According to ML-DFT-r2SCAN, the a-Al2O3/Bi3Ir interface, with 7 O/nm² at the interface (remark: a learned potential made the glass) has a rigid work of separation of 1.7 J/m2. According to ML-r²SCAN+U, trigonal V2MnSr3S9 (P-3m1) has a B0 of 68 GPa.